A fitted model's guesses for materials that may not exist

Ca5Be7As7P7 (10-10) surface in P31m, from the bulk band edges by ML-HSE06 -> VBM depth below vacuum 4.0 eV